Estimates from a network trained on simulations (not simulated directly):

We ran ML-r2SCAN meta-GGA on Mg7ZnB32As32O8 (space group P212121) and found that its bulk modulus is 119 GPa.
When Ge4IrLi (space group I4/mcm) is calculated with ML-r2SCAN+rVV10, the shear modulus is 78 GPa.
When La5Si3 on c-BN(110) is calculated with ML-r2SCAN with HSE06 band edges (remark: this method failed a lab check), the electron barrier is 2.3 eV.
We ran ML-r2SCAN with hybrid band edges on the germanium/Si0.7Mg0.3O1.7 interface (remark: a learned potential made the glass; this method failed a lab check) and found that its electron barrier is 4.0 eV.
We ran ML-r2SCAN+rVV10 on amorphous Ta72Bi28 oxide (remark: a learned potential made the glass) and found that its formation energy is -2.7 eV/atom.
When RbCuAlF6 (space group P21/c) (at 300 K) is calculated with ML-r2SCAN meta-GGA, the isotopically pure lattice thermal conductivity is 1.2 W/(m K).
We ran ML-r2SCAN+rVV10 on Ba3Cl14Te2V3 (space group P-62c) and found that its electron effective mass is 8 m_e.
When the AlSi2 (110) surface (space group I4/mmm) is calculated with ML-RPBE, the adsorption energy of H by RPBE is -0.1 eV.
When the β-(AlxGa1−x)2O3 (x = 0.375)/β-Al0.75In0.5Ga0.75O3 heterojunction on β-Al0.25Ga1.75O3(010) is calculated with an ML model of a dielectric-dependent hybrid + SOC (remark: this method failed a lab check), the electron barrier from the first layer into the second is -0.9 eV.
We ran ML-r2SCAN meta-GGA on the (10-1) surface of Ag9TeSe2Br3 (space group C2/c) and found that its surface energy is 0.2 J/m2.
When chalcopyrite AlCuTe2 is calculated with ML-r2SCAN meta-GGA, the mean lattice thermal conductivity with one isotope of each element at 300 K by the Boltzmann equation in r2SCAN is 11 W/(m K).
When AlGaGeH2Se6 (space group C2/c) is calculated with ML-r2SCAN meta-GGA, the static dielectric constant is 7.